Ca4Ni2PbF14 (calcium nickel lead fluoride) in Cmce, #64 by ML-r2SCAN → static dielectric constant ε0 9.8